# Predictions of a model fitted to DFT for real and hypothetical materials

an ML model of a dielectric-dependent hybrid + SOC predicts that AgNb0.25Ta0.75O3/Ag0.5K0.5NbO3 on a (001) SrTiO3 substrate (remark: this method failed a lab check) has a hole barrier from the first layer into the second of 0.18 eV. ML-r2SCAN+rVV10 gives ordered Cs0.5Na0.5Li2TlF6 in C222_1, no. 20 a static permittivity of 8.3.